Crystal & Space group & Method & me* [m_0] \\
\hline
langbeinite-type Cs2Mg2W3O12 & - & ML-r2SCAN+rVV10 & 7 \\
Mn12TeH10SeBr2 & P21, no. 4 & ML-r2SCAN+rVV10 & 3 \\
NiFe2Br6Cl2 & P-3, no. 147 & ML-r2SCAN+U+rVV10 & 12 \\
Rb2PbSn2Se4 & P-4, no. 81 & ML-r2SCAN+rVV10 & 0.5 \\
Sr2ZnPo3 & Pnma & ML-r2SCAN+rVV10 & 0.17 \\
CsKH16C12O4 & P21, no. 4 & ML-r2SCAN+rVV10 & 4 \\
Li2AgF3 & P-3m1 & ML-r2SCAN+rVV10 & 0.6 \\
C5H7BrO2Pd & P-1, no. 2 & ML-r2SCAN+rVV10 & 6 \\
NaV3W3CBr9Cl9 & P1 & ML-r2SCAN+U+rVV10 & 25 \\
Cs5AtCl4 & I4/m, no. 87 & ML-r2SCAN+rVV10 & 0.4 \\
NaPr2OsO6 & P21/c, no. 14 & ML-r²SCAN & 5 \\
RbLa3Sb2As2O11 & P-3 & ML-r²SCAN & 1.5 \\
RbAl6O2N5 & P21, no. 4 & ML-r2SCAN+rVV10 & 0.4 \\
K2TlInO4 & R-3m, no. 166 & ML-r²SCAN & 0.3 \\
CrNb3(PO4)6 & R3, no. 146 & ML-r2SCAN+U & 6 \\
LiZnF3 & Cc, no. 9 & ML-r²SCAN & 0.6 \\